Neural-network predictions:

amorphous Ba66B19Li15 oxide; ML-r2SCAN+rVV10 (remark: a learned potential made the glass); formation energy -2.81 eV/atom
amorphous As31Ge30S30Ga9; ML-r2SCAN+rVV10 (remark: a learned potential made the glass); formation energy -0.13 eV/atom
a-Zr₀.₃₈Al₀.₃₇Y₀.₂₅O₁.₃₈₁N₀.₂₀₆; ML-r2SCAN+rVV10 (remark: a learned potential made the glass); formation energy -3.28 eV/atom
amorphous W65Si15B20; ML-DFT-r2SCAN (remark: a learned potential made the glass); formation energy 0.12 eV/atom
a-Ag₂₇Ga₉Ge₂₅Te₃₉; ML-r2SCAN+rVV10 (remark: a learned potential made the glass); formation energy 0.01 eV/atom
a-B₆₁C₁₇H₂₂ (at.%, 1.580 g/cm3); ML-r2SCAN+rVV10 (remark: a learned potential made the glass); formation energy 0.21 eV/atom
a-(Ga₂O₃)₀.₂₅₈(ZnO)₀.₃₅₂(GeO₂)₀.₂₁₄(WO₃)₀.₁₇₆; ML-r2SCAN+rVV10 (remark: a learned potential made the glass); formation energy -1.90 eV/atom
a-Fe₄₉Ga₇B₄₄; ML-DFT-r2SCAN (remark: a learned potential made the glass); formation energy 0.00 eV/atom
a-(La₂O₃)₀.₃₆₈(Ta₂O₅)₀.₃₄₂(TiO₂)₀.₂₉₁; ML-r2SCAN+rVV10 (remark: a learned potential made the glass); formation energy -3.46 eV/atom
amorphous B33Y28Sr21Si18 oxynitride with 5% N; ML-r2SCAN+rVV10 (remark: a learned potential made the glass); formation energy -3.13 eV/atom
a-(B₂O₃)₀.₃₀₃(SiO₂)₀.₅₉₂(P₂O₅)₀.₁₀₆; ML-r2SCAN+rVV10 (remark: a learned potential made the glass); formation energy -2.66 eV/atom
amorphous Hf74K26 oxynitride with 46% N; ML-r2SCAN+rVV10 (remark: a learned potential made the glass); formation energy -2.54 eV/atom
a-(WO₃)₀.₄₃(SrO)₀.₃₅(ZnO)₀.₁₅(MgO)₀.₀₇; ML-r2SCAN+rVV10 (remark: a learned potential made the glass); formation energy -2.60 eV/atom
Fe₄₃Zr₄₁P₁₆ metallic glass; ML-DFT-r2SCAN (remark: a learned potential made the glass); formation energy -0.37 eV/atom
Co₄₇W₂₂C₃₁ metallic glass (2.477 g/cm3); ML-r2SCAN+rVV10 (remark: a learned potential made the glass); formation energy 0.42 eV/atom
amorphous Hf90O10 at 2.232 g/cm³; ML-r2SCAN+rVV10 (remark: a learned potential made the glass); formation energy -0.34 eV/atom
a-As₂₁Te₇₉; ML-r2SCAN+rVV10 (remark: a learned potential made the glass); formation energy 0.13 eV/atom
a-W₂₀Si₈₀ (at.%, 2.153 g/cm3); ML-r2SCAN+rVV10 (remark: a learned potential made the glass); formation energy 0.31 eV/atom
a-Hf₈₃C₃H₁₄ (1.875 g/cm3); ML-r2SCAN+rVV10 (remark: a learned potential made the glass); formation energy -0.05 eV/atom
a-Pb₆₇Se₃₃; ML-r2SCAN+rVV10 (remark: a learned potential made the glass); formation energy -0.26 eV/atom
Nb₅₂Zr₄₈ metallic glass; ML-DFT-r2SCAN (remark: a learned potential made the glass); formation energy 0.16 eV/atom
a-B₇₉H₂₁ (at.%, 2.521 g/cm3); ML-r2SCAN+rVV10 (remark: a learned potential made the glass); formation energy 0.22 eV/atom
a-(HfO₂)₀.₆₃₂(Na₂O)₀.₁₇(SiO₂)₀.₁₉₉; ML-r2SCAN+rVV10 (remark: a learned potential made the glass); formation energy -3.31 eV/atom
a-(SiO₂)₀.₇₄₇(Nb₂O₅)₀.₁₀₉(BaO)₀.₁₀₃(La₂O₃)₀.₀₄; ML-r2SCAN+rVV10 (remark: a learned potential made the glass); formation energy -3.05 eV/atom
a-Zr₁₅Si₁₉C₆₆ (2.917 g/cm3); ML-r2SCAN+rVV10 (remark: a learned potential made the glass); formation energy 0.26 eV/atom
amorphous Si45Al33Ba13Y9 oxynitride with 16% N; ML-r2SCAN+rVV10 (remark: a learned potential made the glass); formation energy -2.87 eV/atom
a-Y₀.₈₁Ba₀.₁Sr₀.₀₉O₀.₆₁₇N₀.₅₂₅; ML-r2SCAN+rVV10 (remark: a learned potential made the glass); formation energy -2.58 eV/atom
Ti₅₉Fe₄₁ metallic glass; ML-DFT-r2SCAN (remark: a learned potential made the glass); formation energy 0.03 eV/atom
a-(PbO)₀.₄₉₅(HfO₂)₀.₄₃(Na₂O)₀.₀₇₅; ML-r2SCAN+rVV10 (remark: a learned potential made the glass); formation energy -2.57 eV/atom
a-(TiO₂)₀.₄₇₇(Ta₂O₅)₀.₂₁₃(ZrO₂)₀.₂₃₂(Bi₂O₃)₀.₀₇₇; ML-r2SCAN+rVV10 (remark: a learned potential made the glass); formation energy -3.09 eV/atom
a-Ge₆₉As₈Te₂₃; ML-r2SCAN+rVV10 (remark: a learned potential made the glass); formation energy 0.15 eV/atom
a-(SnO₂)₀.₅₇₃(WO₃)₀.₃₄₆(In₂O₃)₀.₀₈₁; ML-r2SCAN+rVV10 (remark: a learned potential made the glass); formation energy -1.92 eV/atom